Estimated by a model fitted to DFT

cubic Ir(111) covered by cubic Rh(100) was studied in estimated r2SCAN+rVV10, where its work of separation equals 5.25 J/m².
Within estimated r2SCAN+rVV10, orthorhombic PtO₂(010) covered by orthorhombic Ag₂SiO₃(011) is found to have a work of separation of 1.59 J/m².
Within estimated r2SCAN+rVV10, cubic RbGeI₃(110) covered by orthorhombic MgB₇(010) is found to have a work of separation of 1.45 J/m².
Within estimated r2SCAN+rVV10, cubic Li(110) covered by cubic Nb(110) is found to have a work of separation of 1.75 J/m².